Surrogate-model predictions

formula & case & functional & remark & result \\
\hline
anatase TiO2 & nearest-neighbour configuration of a single Y atom replacing Ti and an interstitial Cr atom & estimated HSE06 & shallow levels aren't counted & ε(+3/+2) − E_V 1.59 eV \\
α-Al2O3 & nearest-neighbor pair of an O atom occupying an Al site and Ge on the Al site & surrogate HSE06 & shallow levels aren't counted & energy of the -1/-2 transition above the valence band top 4.87 eV \\
diamond cubic Si & Mo-on-Si substitution paired with the Si interstitial at nearest-neighbour distance & ML-HSE06 & shallow levels aren't counted & thermodynamic charge transition level (+1/0) from the valence band 0.24 eV \\
cuprite Cu2O & single Cl atom replacing O adjacent to substitutional Sc on the Cu site & estimated HSE06 & shallow levels aren't counted & transition level above valence band (+1/0) 1.41 eV \\